{"formula": "YTlS2", "sg": "No. 137", "xc": "ML-hybrid DFT (HSE06)", "ε_∞": 6.70}
{"formula": "Bi2In2K2Se5S3", "sg": "No. 2", "xc": "ML-r2SCANh", "ε_∞": 6.62}
{"formula": "CSO", "sg": "No. 35", "xc": "ML-DFT (r2SCAN)", "ion-clamped dielectric constant (r²SCAN)": 2.80}
{"formula": "ZrMg2O4", "sg": "No. 12", "xc": "ML-DFT (r2SCAN)", "ion-clamped dielectric constant (r²SCAN)": 3.29}
{"formula": "Zn8TeSe4S3", "sg": "P3m1", "xc": "ML-DFT (r2SCAN)", "ion-clamped dielectric constant (r²SCAN)": 6.25}
{"formula": "IrLi3H6", "sg": "No. 62", "xc": "ML-hybrid DFT (HSE06)", "ε_∞": 3.66}
{"formula": "SnAuNaS3", "sg": "No. 63", "xc": "ML-hybrid DFT (HSE06)", "ε_∞": 6.44}
{"formula": "TiMnBiF9", "sg": "C2", "xc": "ML-hybrid DFT (HSE06)", "ε_∞": 2.48}